Properties predicted by machine learning for materials that may not exist (not simulated directly)

ML-r²SCAN+rVV10 run on Zr3ScAs4P4Au8 in P21/m finished: reflectance (λ = 633 nm) = 52 %
ML-r²SCAN+rVV10 run on CuH₁₈C₁₀NClO₈ in P2₁/c finished: κ_ph,min = 1.1 W m⁻¹ K⁻¹
ML-r²SCAN+rVV10 run on Si-N-H glass (27 at.% N and 15 at.% H, balance Si, 2.346 g/cm3) (remark: a learned potential made the glass) finished: bond length (mean) = 2.04 Å
ML-r²SCAN run on BaZr₂Sc₈Cu₂Sb₁₀O₄₅ in P1̄ finished: J_s = 0.01 T
ML-r²SCAN run on Sr3Mg2Si2AgGe2Pb in Cmcm finished: stiffness coefficient c66 = 34 GPa
ML-r²SCAN run on Sn₃SbAs₄ in Cmmm finished: Fermi-level density of states = 0.39 per eV per atom
ML-r²SCAN run on Ta₅Ga₃Fe₂Pd₁₀ in P4/mmm finished: reflectance (λ = 450 nm) = 49 %
ML-r²SCAN + spin-orbit coupling run on AsVO₅ in P2₁2₁2₁ finished: spin-splitting energy ΔE (VB) = 0.0 meV
ML-r²SCAN run on Li₂Pd₉Cu in P4/mmm finished: σ_abs/V for a small spherical nanoparticle in water at λ = 400–700 nm = 18 μm²/μm³
ML-r²SCAN shifted to the HSE06 gap + spin-orbit coupling run on In₂AgMo₂F₁₃ in Fmm2 finished: estimated offset of the absorption onset above the band gap = 0.61 eV
ML-r²SCAN+rVV10 and r²SCAN run on Y6ZnSi2S14 in P3 finished: total IR intensity = 12508 km/mol
ML-r²SCAN+U run on Y2Ni2O5 in Pna21, (010) surface, from the bulk band edges finished: conduction band minimum below the vacuum level = 2.7 eV